ML estimates for materials that may not exist

Formula; Space group; Case; Functional; Result
orthorhombic Sc₂Cr₃O₁₂ (scandium chromate); Pbcn; (311)-oriented surface; ML-RPBE; O adsorption energy (RPBE) 3.26 eV
orthorhombic cesium barium germanide (CsBa₄Ge₅); Cmcm; (001)-oriented surface; ML-RPBE; H adsorption energy (RPBE) -0.19 eV
tetragonal HfHg intermetallic; P4/nmm; (103)-oriented surface; ML-RPBE; N adsorption energy (RPBE) -2.16 eV
trigonal HPt₂Ga₂; P3̄m1; (011̄1)-oriented surface; ML-RPBE; H adsorption energy (RPBE) 0.00 eV
rhombohedral barium yttrium magnesium carbide (BaY₂Mg₂C₃); R3̄m; (011̄8)-oriented surface; ML-RPBE; N adsorption energy (RPBE) -1.26 eV
triclinic rubidium gallium fluoride (RbGa₃F₈); P1̄; (110)-oriented surface; an ML model of the study of adsorption in HSE06+D4 (starting from r2SCAN's structures); H₂O adsorption energy (HSE06+D4) -0.84 eV
rhombohedral Hf₂BBi; R3̄m; (0001)-oriented surface; an ML model of the study of adsorption in HSE06+D4 (starting from r2SCAN's structures); energy change on hydrogen adsorption using the HSE06 hybrid functional with Grimme's D4 dispersion -1.35 eV
monoclinic cobalt zinc aluminum antimonide (Co₁₅Zn₁₂Al₂Sb₂); P2/m; (010)-oriented surface; ML-RPBE; N adsorption energy (RPBE) -0.18 eV
orthorhombic tantalum nickel vanadium sulfide (TaNiVS₄); Imma; (001)-oriented surface; ML-r2SCAN; E_ads(F) from r2SCAN -0.61 eV
cubic Zr₆Rh₂₃ intermetallic; Fm3̄m; (100)-oriented surface; ML-r2SCAN; E_ads(Cl) from r2SCAN -2.35 eV
monoclinic Li₃MgCu₂As₄Au₂; Pm; (121̄)-oriented surface; ML-RPBE; H adsorption energy (RPBE) -0.12 eV
α-aluminum; -; (111)-oriented surface; ML-RPBE; H adsorption energy (RPBE) 0.13 eV
orthorhombic ThNi intermetallic; Pnma; (101)-oriented surface; an ML model of the study of adsorption in HSE06+D4 (starting from r2SCAN's structures); OH adsorption energy (HSE06+D4) -2.32 eV
orthorhombic AcAg₄Cu intermetallic; Cmmm; (001)-oriented surface; ML-r2SCAN; adsorption energy of OOH calculated with the r²SCAN functional 2.11 eV
tetragonal Sr₂LaTiV₂Ge₉; P4/mmm; (001)-oriented surface; ML-r2SCAN; E_ads(F) from r2SCAN -2.18 eV
orthorhombic Ca₂Co₂In intermetallic; Immm; (001)-oriented surface; ML-RPBE; *OH adsorption energy ΔE from RPBE -1.63 eV
tetragonal Ti₄In₃GaC₂N₆; P4/mmm; (110)-oriented surface; ML-RPBE; S adsorption energy (RPBE) -0.99 eV
rhombohedral niobium vanadium gallium carbide (NbVGa₄C₄); R3̄m; (101̄4)-oriented surface; ML-RPBE; H adsorption energy (RPBE) -0.34 eV
cubic hafnium titanium oxide (Hf₇TiO₁₆); F4̄3m; (210)-oriented surface; an ML model of the study of adsorption in HSE06+D4 (starting from r2SCAN's structures); H₂O adsorption energy (HSE06+D4) -1.34 eV
orthorhombic Ba₅RhAu₂ intermetallic; Pbam; (010)-oriented surface; ML-r2SCAN; E_ads(H) from r2SCAN -0.62 eV
rhombohedral strontium aluminum germanide (SrAl₃Ge₂); R3̄m; (224̄3)-oriented surface; an ML model of the study of adsorption in HSE06+D4 (starting from r2SCAN's structures); energy change on hydrogen adsorption using the HSE06 hybrid functional with Grimme's D4 dispersion -0.48 eV
tetragonal Pd₇Al₄ intermetallic; P4̄; (102)-oriented surface; ML-r2SCAN; adsorption energy of CO calculated with the r²SCAN functional -1.48 eV
rhombohedral copper hafnium sulfide (Cu₃Hf₃S₈); R3̄m; (202̄5)-oriented surface; an ML model of the study of adsorption in HSE06+D4 (starting from r2SCAN's structures); OH adsorption energy (HSE06+D4) -0.08 eV
triclinic Gd₃Y₂₀Fe₉S₃₆O₁₂; P1; (1̄11)-oriented surface; ML-r2SCAN; E_ads(H) from r2SCAN -0.60 eV
triclinic Ta₂Te₄O₁₃; P1̄; (014̄)-oriented surface; ML-r2SCAN; E_ads(H) from r2SCAN 0.31 eV
VRe4Si4; Cm; (11-1) surface; an ML model of the study of adsorption in HSE06+D4 (starting from r2SCAN's structures); energy change on hydrogen adsorption using the HSE06 hybrid functional with Grimme's D4 dispersion -0.84 eV
tetragonal lithium thallium platinum oxide (Li₁₄Tl₃Pt₉O₂₄); P4/mnc; (112)-oriented surface; ML-RPBE; *NH₂ adsorption energy ΔE from RPBE -0.31 eV
orthorhombic TiOsAl intermetallic; Amm2; (151)-oriented surface; an ML model of the study of adsorption in HSE06 (starting from r2SCAN's structures); HSE06 adsorption energy of OH -1.72 eV
orthorhombic CuGeZrS₄; Imma; (011)-oriented surface; an ML model of the study of adsorption in HSE06 (starting from r2SCAN's structures); HSE06 adsorption energy of CO -0.55 eV
rhombohedral yttrium protactinium carbide (YPaC₂); R3̄m; (101̄4)-oriented surface; ML-RPBE; N adsorption energy (RPBE) -1.04 eV
tetragonal SrY₉Au₂ intermetallic; I4₁/amd; (210)-oriented surface; ML-BEEF-vdW, on RPBE's structures; ΔE_OH* (BEEF-vdW) -2.71 eV
rhombohedral lanthanum yttrium oxide (LaYO₂); R3̄m; (101̄4)-oriented surface; an ML model of the study of adsorption in HSE06 (starting from r2SCAN+rVV10's structures); HSE06-calculated sulfur adsorption energy ΔE_S -3.02 eV